Rough figures, taken from calculations and perturbed at random

| Crystal | Case | Theory | (3-/4-) level relative to the valence band maximum [eV] |
|---|---|---|---|
| ferroelectric orthorhombic HfO2 | carbon-strontium pair (CO–SrHf) | approximate HSE06 | 4.11 |